Calculated results with some random noise added

We ran approximate hybrid DFT (HSE06) on the La–C complex (La$_{Hf}$–C$_{O}$) in HfO$_2$ (hafnium oxide) in #29 and found that its (2-/3-) charge transition level above the VBM is 3.77 eV.